Machine-learning estimates, not calculations

ordered Hf0.5Zr0.5O2 (Pc), Cd-for-Zr substitution adjacent to a N-for-O substitution (Cd_Zr–N_O), ordered alloy structure / ML-estimated HSE06 (remark: shallow levels aren't counted) / (3+/2+) defect level above the top of the valence band: 1.53 eV
4H-SiC (P63mc), B-for-C substitution adjacent to a Li-for-C substitution (B_C–Li_C) / estimated HSE06 (remark: shallow levels aren't counted) / (2+/+) defect level below the bottom of the conduction band: 2.83 eV
GaN, Hf-for-Ga substitution adjacent to a Mo-for-Ga substitution (Hf_Ga–Mo_Ga) / ML-estimated HSE06 / binding energy (EF at midgap, > 0 is attractive): -0.22 eV
zircon-type ZrSiO4, Ag-for-Zr substitution adjacent to a Li interstitial defect (Ag_Zr–Li_i) / ML-predicted HSE06 / binding energy (Ag_Zr²⁻ + Li_i⁺ ⇌ (Ag_Zr–Li_i)⁻, > 0 is attractive): 1.52 eV
Si, Na interstitial defect adjacent to a vanadium interstitial defect / ML-HSE06 (remark: shallow levels aren't counted) / (2+/+) defect level above the top of the valence band: 0.57 eV
β-Ga2O3 (C2/m), vacancy of Ga next to a vacancy of Ga / ML-estimated HSE06 / binding energy (V_Ga⁺ + V_Ga⁺ ⇌ (V_Ga–V_Ga)²⁺, > 0 is attractive): 0.78 eV
BN (F-43m), La_i diffusion, zinc-blende, triply positive / ML-HSE06 / migration barrier: 3.22 eV
beta-Si3N4 (P63/m), Sn-for-Si substitution adjacent to a Cr interstitial defect (Sn_Si–Cr_i) / ML-estimated HSE06 / binding energy (Sn_Si⁰ + Cr_i³⁺ ⇌ (Sn_Si–Cr_i)³⁺, > 0 is attractive): 0.12 eV